1. LaMg<sub>7</sub>Zn<sub>5</sub> in No. 44: ML-r2SCAN longitudinal sound speed 5.2 km/s
2. Zr<sub>6</sub>Tl<sub>2</sub>Cd<sub>2</sub>As<sub>4</sub>Pd in No. 66: ML-r2SCAN longitudinal sound speed 4.2 km/s
3. Sr<sub>2</sub>MnYO<sub>6</sub> in No. 14: ML-r²SCAN+U longitudinal sound speed 6.6 km/s
4. Cu<sub>2</sub>TaMg in No. 123: ML-r2SCAN longitudinal sound speed 4.6 km/s